Rough figures, taken from calculations and perturbed at random

## gallium mononitride, As-S pair (As(N)–S(N))
approximate HSE06 hybrid DFT results
binding energy (positive if they attract) (between neutral defects): -0.07 eV

## α-quartz SiO2 (space group P3221), Mg on Si's site next to interstitial Li
approximate HSE06 hybrid DFT results
remark: the host may rearrange around Mg_Si–Li_i(+2); the host may rearrange around Mg_Si(+1); a lower state of Mg_Si(+1) may be missing
binding energy (positive if they attract) (Mg_Si(+1) + Li_i(+1) → Mg_Si–Li_i(+2)): -0.13 eV

## diamond-cubic Ge (space group Fd-3m), In on Ge's site next to a vacancy of Ge
approximate HSE06 hybrid DFT results
binding energy (positive if they attract) (In_Ge(-1) + v_Ge(0) + h⁺ → In_Ge–v_Ge(0)): 1.78 eV

## m-hafnium(IV) oxide, Nb-F pair (Nb(Hf)–F(i))
approximate HSE06 hybrid DFT results
remark: Nb_Hf–F_i can rearrange into a lower defect; the host may rearrange around F_i(0); F_i can rearrange into a lower defect
binding energy (positive if they attract) (Nb_Hf(+1) + F_i(0) → Nb_Hf–F_i(+1)): -0.05 eV

## diamond cubic Si (space group Fd-3m), Pt on Si's site next to interstitial Li
approximate HSE06 hybrid DFT results
binding energy (positive if they attract) (Pt_Si(0) + Li_i(+1) → Pt_Si–Li_i(+1)): -0.2 eV

## 4H-carborundum, O-Sc pair (O(C)–Sc(Si))
approximate HSE06 hybrid DFT results
binding energy (positive if they attract) (between neutral defects): 4.22 eV

## gallium monoarsenide, As-Zn pair (As(Ga)–Zn(Ga))
approximate HSE06 hybrid DFT results
binding energy (positive if they attract) (As_Ga(+2) + Zn_Ga(-1) → As_Ga–Zn_Ga(+1)): 0.44 eV

## indium monophosphide, Se-Zn pair (Se(P)–Zn(In))
approximate HSE06 hybrid DFT results
binding energy (positive if they attract) (Se_P(+1) + Zn_In(-1) → Se_P–Zn_In(0)): 0.49 eV

## cubic diindium trioxide, Ga-Sn pair (Ga(In)–Sn(In))
approximate HSE06 hybrid DFT results
binding energy (positive if they attract) (Fermi level at mid-gap): -0.21 eV

## anatase titanium(IV) oxide, Mg-Mg pair (Mg(Ti)–Mg(Ti))
approximate HSE06 hybrid DFT results
remark: the host may rearrange around Mg_Ti–Mg_Ti(0)
binding energy (positive if they attract) (Mg_Ti(0) + Mg_Ti(0) → Mg_Ti–Mg_Ti(0)): 0.93 eV

## zinc-blende GaP (space group F-43m), Mg on Ga's site next to Mg on Ga's site
approximate HSE06 hybrid DFT results
binding energy (positive if they attract) (Fermi level at mid-gap): -0.16 eV

## sapphire (aluminum(III) oxide), Zr-Zr pair (Zr(Al)–Zr(Al))
approximate HSE06 hybrid DFT results
binding energy (positive if they attract) (Zr_Al(+1) + Zr_Al(+1) → Zr_Al–Zr_Al(+2)): -0.4 eV

## 2H-tungsten(IV) sulfide, O-H pair (O(S)–H(i))
approximate HSE06 hybrid DFT results
binding energy (positive if they attract) (O_S(0) + H_i(0) → O_S–H_i(0)): 0.59 eV

## aluminium nitride, Mg-Zn pair (Mg(Al)–Zn(Al))
approximate HSE06 hybrid DFT results
binding energy (positive if they attract) (Mg_Al(-1) + Zn_Al(0) → Mg_Al–Zn_Al(-1)): -0.09 eV

## monoclinic zirconium(IV) oxide, Hf-La pair (Hf(Zr)–La(Zr))
approximate HSE06 hybrid DFT results
binding energy (positive if they attract) (between neutral defects): 0.09 eV

## magnesium monoxide, Al-N pair (Al(Mg)–N(O))
approximate HSE06 hybrid DFT results
binding energy (positive if they attract) (Fermi level at the conduction band's bottom): 1.14 eV